interface of In₀.₃₇₅Al₀.₆₂₅P₀.₉₃₇₅Sb₀.₀₆₂₅ with In₀.₃₁₂₅Ga₀.₆₈₇₅As₀.₆₂₅P₀.₃₇₅ on a (110) InP substrate by ML-HSE06 + SOC (remark: this method failed a lab check) => CBO (In₀.₃₁₂₅Ga₀.₆₈₇₅As₀.₆₂₅P₀.₃₇₅ relative to In₀.₃₇₅Al₀.₆₂₅P₀.₉₃₇₅Sb₀.₀₆₂₅) -0.52 eV